# Neural-network predictions for known or invented materials

formula, space group, theory, imaginary dielectric function ε_2 (interband only) at 0.5 eV
HfMg2Pt8, #12, ML-DFT-r2SCAN, 83
H4NTe2, #121, ML-r2SCAN+rVV10, 4.9
AgAl2Pd2Zn7, #164, ML-DFT-r2SCAN, 84
Cu12Ni6Sr, #166, ML-DFT-r2SCAN, 94